Learned estimates of DFT results

With ML-DFT (r2SCAN), we obtain for the Hf2Zr2As(0001) surface (P-3m1) a surface energy of 1.60 J/m2.
Calculations on the Ho(Sr) defect in Sr2Si (distrontium silicide) (Pnma) with ML-hybrid DFT (HSE06) (remark: further charges may be stable; 4f levels left out) yield a transition level above valence band (+1/0) of 0.81 eV.